# Surrogate-model predictions for known or invented materials (not simulated directly)

The Lu–Mn antisite pair in cubic MnLu2Se4 (Fd-3m) (charge: 0) was studied in ML-r2SCAN, where its energy cost of swapping two nearby atoms equals 1.21 eV.

V_Te in tetragonal CdZnTe2 (P-4m2) (in the growth that favours it most) was studied in ML-r²SCAN+rVV10 with HSE06 band edges (remark: further charges may be stable), where its energy of defect formation with the Fermi level at the gap centre equals 1.74 eV.

Within ML-r²SCAN+rVV10, the interface between Ni (001) and tugarinovite-structured MoO2 (100) (remark: this method failed a lab check) is found to have a W_sep of 2.26 J/m^2.

Within ML-r²SCAN+rVV10, the (112) surface of Zn3Al2S6 (C2) is found to have a valence band maximum below the vacuum level of 6.51 eV.

Within ML-r2SCAN, the (10-1) surface of AuCo(PO4)2 (P21/m) (from the bulk band edges) is found to have a valence band maximum below the vacuum level of 8.29 eV.

Within ML-r2SCAN, the trigonal Ti2Al2N (0001) surface (P-3m1) is found to have an electron work function of 4.10 eV.

the interface between CuZn (110) and zircon-structured ScPO4 (100) was studied in ML-r²SCAN+rVV10 (remark: this method failed a lab check), where its W_sep equals 0.55 J/m^2.

the tetragonal MnCoAl2 (103) surface (P4/mmm) was studied in ML-r2SCAN, where its surface energy equals 2.07 J/m^2.

ZrMo2 on top of Ge (110) was studied in ML-r2SCAN, where its interfacial energy γ equals 0.05 J/m^2.

Within ML-r²SCAN+rVV10, (P2O5)0.7(La2O3)0.3 glass (remark: a learned potential made the glass) is found to have an energy of formation ΔE_f of -2.84 eV atom⁻¹.

The (0001) surface plane of rhombohedral cobalt(II) metasilicate (CoSiO3) (R-3) (from the bulk band edges) was studied in ML-r²SCAN+U, where its valence band maximum below the vacuum level equals 5.12 eV.

Ge18As3Sb21Te58 glass (at.%) was studied in ML-r²SCAN+D3 (remark: a learned potential made the glass), where its predicted electronic band gap ignoring tail states equals 0.96 eV.

Zr3Au on Si(110), with segregated Al was studied in ML-r²SCAN with HSE06 band edges (remark: this method failed a lab check), where its n-type SBH equals 0.38 eV.

Within ML-r2SCAN, the crystalline SiAg–a-ZrO2 interface (remark: a learned potential made the glass; this method failed a lab check) is found to have an effective metal work function of 3.91 eV.

The H–C antisite pair in monoclinic C8H10 (P21/c) (charge: 0) was studied in ML-r2SCAN, where its energy cost of swapping two nearby atoms equals 1.11 eV.

Within ML-r2SCAN, the monoclinic Na4H3F3 (10-2) surface (C2/m) (from the bulk band edges) is found to have a valence band maximum below the vacuum level of 5.66 eV.

Within ML-r2SCAN, V3Sb on top of AlGaN2 (10-10) is found to have an interfacial energy γ of 1.58 J/m^2.

H_i in monoclinic Mg2TaN3 (C2/m) was studied in ML-r²SCAN with HSE06 band edges (remark: further charges may be stable), where its (+/0) donor level above the valence band equals 2.11 eV.

Within ML-r²SCAN+rVV10, the (001) surface of RuIrBiTeSe2 (P21) is found to have a valence band maximum below the vacuum level of 4.88 eV.

trigonal RbBa3Sr4Sb14Pd2 (P-3m1) was studied in ML-r2SCAN, where its electrical resistivity at 300 K equals 85 μΩ cm.

orthorhombic Sr3PoTe2 (Cmc21) was studied in ML-r²SCAN+rVV10, where its Tr(κ_L)/3 of the isotopically pure material at room temperature (BTE, r2SCAN functional) equals 1.86 W m⁻¹ K⁻¹.

Within ML-r2SCAN, monoclinic KAu(NO3)4 (P21/c) (remark: without LO-TO splitting) is found to have a highest phonon wavenumber at q = 0 (without LO–TO splitting) of 1594 cm-1.

Within ML-r2SCAN, orthorhombic ZrRuZn2 (Pmmn) is found to have a predicted bandgap energy of 0.00 eV.

Within ML-r²SCAN+rVV10, orthorhombic Cs4HgCdSn2 (Pmma) is found to have a predicted bandgap energy of 0.52 eV.